1. K2In6SnHgN8 (space group P-1), (11-1) surface: ML-r2SCAN+rVV10 ionization potential (IP) 3.8 eV
2. Ni7Ga2O10 (nickel gallium oxide) (space group P-1), (1-13)-oriented surface: ML-r2SCAN ionization potential (IP) 4.9 eV
3. ScTlSeO(010) surface (space group P-1): ML-r2SCAN+rVV10 ionization potential (IP) 4.8 eV
4. Li2CeSb2 (space group P-3m1), (01-11) surface: ML-r2SCAN+rVV10 ionization potential (IP) 4.1 eV
5. Na2MoO3 (sodium molybdenum oxide) (space group C2/m), (20-1)-oriented surface: ML-r2SCAN ionization potential (IP) 2.1 eV
6. NiNa2OF2(112) surface (space group I4/mmm): ML-r2SCAN+rVV10 ionization potential (IP) 3.8 eV
7. BaB3N4H(001) surface (space group Pnma): ML-r2SCAN ionization potential (IP) 3.6 eV
8. C7H14BrNO(112) surface (space group P-1): ML-r2SCAN ionization potential (IP) 5.9 eV
9. MgHfO3 (magnesium hafnium oxide) (space group R-3), (0001)-oriented surface: ML-r2SCAN ionization potential (IP) 6.0 eV
10. Cu2Ti6O13 (copper titanium oxide) (space group C2/m), (10-1)-oriented surface: ML-r2SCAN ionization potential (IP) 5.6 eV
11. Li7Zn7Ga2As9 (lithium zinc gallium arsenide) (space group P-1), (10-2)-oriented surface: ML-r2SCAN+rVV10 ionization potential (IP) 4.1 eV
12. Ba2PbMn2F14 (space group C2/c), (001) surface: ML-r2SCAN+U ionization potential (IP) 7.3 eV
13. C10H11F3O2S(10-1) surface (space group P21): ML-r2SCAN+rVV10 ionization potential (IP) 5.9 eV
14. K4Pd(PO4)2 (space group P-1), (01-1) surface: ML-r2SCAN ionization potential (IP) 4.2 eV
15. SrPtO3 (space group Cmcm), (130) surface: ML-r2SCAN+rVV10 ionization potential (IP) 3.8 eV
16. In8YSc7O24 (space group P-1), (11-1) surface: ML-r2SCAN ionization potential (IP) 6.4 eV
17. ZnIn4Al2As4Se4 (space group I-4m2), (116) surface: ML-r2SCAN+rVV10 ionization potential (IP) 5.5 eV
18. Ba2O4H2(001) surface (space group C2/m): ML-r2SCAN ionization potential (IP) 3.7 eV
19. KAg3S2 (potassium silver sulfide) (space group Fd-3m), (211)-oriented surface: ML-r2SCAN ionization potential (IP) 4.4 eV
20. MgAlIO6 (space group P312), (0001) surface: ML-r2SCAN ionization potential (IP) 7.3 eV
21. TiRhAs (space group F-43m), (110) surface: ML-r2SCAN ionization potential (IP) 4.2 eV
22. ordered MgSe0.75S0.25(10-11) surface (space group R3m): ML-r2SCAN+rVV10 ionization potential (IP) 6.2 eV
23. Na2KBTe3(100) surface (space group P213): ML-r2SCAN+rVV10 ionization potential (IP) 4.6 eV
24. Hf2Ir2SnTe (hafnium iridium tin telluride) (space group I-42d), (110)-oriented surface: ML-r2SCAN ionization potential (IP) 4.1 eV